# A fitted model's guesses for known or invented materials (not calculations)

[ML-r2SCAN on a learned potential's paths] Sc11Os3Ru [P-4m2], Sc diffusing interstitially, path: the easiest: diffusion barrier = 0.48 eV